# ML estimates for materials that may not exist (not first-principles results)

Q: What does ML-r2SCAN+rVV10 give for non-crystalline In15Ge16Sb29S40 (at.%) (remark: a learned potential made the glass)?
A: The formation energy relative to the pure elements is -0.21 eV per atom.

Task: estimate the ML-r2SCAN+rVV10 result for Pr6In5Pd6O14 (I4_1/a, no. 88).
Answer: G 47.5 GPa

Q: What does ML-r²SCAN give for Hf5Fe6Sn (Immm, no. 71)?
A: The ΔH_f is -0.09 eV per atom.

Task: estimate the ML-r2SCAN+rVV10 result for WSi2(001) (I4/mmm) on Ru7B3(0001) (P6_3mc) (remark: this method failed a lab check).
Answer: work of separation 5.36 J m⁻²

Q: What does ML-r2SCAN+rVV10 with HSE06 band edges give for an AlTi4N3(0001) (P6_3/mmc)/La2O2Se(0001) (P-3m1) stack, fit 3 (remark: this method failed a lab check)?
A: The barrier height Φ_Bn is 0.48 eV.

Q: What does ML-HSE06 give for Ag2GeS3(100) (Cmc2_1, no. 36) (from the bulk band edges)?
A: The ionization potential (IP) is 6.17 eV.

Q: What does ML-r²SCAN give for amorphous N54Zr46 oxide (remark: a learned potential made the glass)?
A: The static dielectric constant ε_0 is 13.7.

Task: estimate the ML-r2SCAN+rVV10 result for Ca3MgSn (P2_1/m, no. 11).
Answer: G 18.0 GPa

Q: What does ML-r2SCAN+rVV10 give for amorphous Sn28Te46S19Se7 (remark: a learned potential made the glass)?
A: The mass density ρ_m is 5.35 g/cm^3.

Task: estimate the ML-r2SCAN+D3 result for non-crystalline Ga30Ge30As11Se29 (at.%) (remark: a learned potential made the glass).
Answer: energy of formation (E_form) -0.27 eV per atom

Q: What does ML-r²SCAN give for the neutral Si vacancy in La3SiSn2H3Pd3 (P-6, no. 174) (at the Si-rich extreme)?
A: The formation energy is 1.67 eV.

Q: What does an ML model of a dielectric-dependent hybrid + spin-orbit coupling give for the KTa0.5Sb0.5O3/Ba0.5Ca0.5TiO3 interface on a (001) LaGaO3 substrate (remark: this method failed a lab check)?
A: The conduction band offset E_c(Ba0.5Ca0.5TiO3) − E_c(KTa0.5Sb0.5O3) is -1.26 eV.

Q: What does ML-HSE06 give for Y on Sc's site in ScNbO4 (Pnc2) (remark: further charges may be stable)?
A: The E(+1/0) - E_VBM is 0.74 eV.

Task: estimate the ML-r2SCAN+rVV10 result for GeAsS3F (C2/m, no. 12).
Answer: ΔH_f -0.68 eV per atom

Task: estimate the ML-r2SCAN+rVV10 result for Y6PtTe3Se2 (C2/m, no. 12).
Answer: incompressibility 69 GPa

Q: What does ML-r2SCAN with HSE06 band edges give for an O interstitial in K6Li3Ta2SbO12 (C2, no. 5) (growth conditions most conducive to defect formation) (remark: further charges may be stable)?
A: The defect formation energy at mid-gap is 1.65 eV.

Task: estimate the ML-r²SCAN result for Mg8CuZn2(11-2) (C2/m, no. 12).
Answer: vacuum work function 3.83 eV

Task: estimate the ML-r2SCAN+rVV10 with HSE06 band edges result for 1L-WSSe (S side down) in contact with Ni(111) (remark: this method failed a lab check).
Answer: barrier height Φ_Bn 0.69 eV

Q: What does ML-r2SCAN+rVV10 give for 1L-MoSSe (S side down) in contact with Al(100)?
A: The W_ad (unrelaxed) is 0.49 J m⁻².

Q: What does ML-HSE06 give for FePrCrO4(100) (I4mm, no. 107) (from the bulk band edges) (remark: 4f levels left out)?
A: The ionization potential (IP) is 4.28 eV.

Task: estimate the ML-HSE06 result for Cd2Nb2O7 (Ima2, no. 46).
Answer: ion-clamped dielectric constant 4.99

Task: estimate the ML-r²SCAN result for YPt7Sn2P2(112) (I4/mmm, no. 139).
Answer: vacuum work function 4.55 eV

Q: What does ML-HSE06 + spin-orbit coupling give for In0.6875Ga0.3125As0.8125P0.1875/ZnSe0.4375Te0.5625 on GaAs(110) (remark: this method failed a lab check)?
A: The conduction band offset E_c(ZnSe0.4375Te0.5625) − E_c(In0.6875Ga0.3125As0.8125P0.1875) is 0.79 eV.

Task: estimate the ML-r2SCAN+U result for Mn3CoFe8O16 (P-4m2) (at 300 K).
Answer: κ_L (isotopically pure) 16.1 W/m-K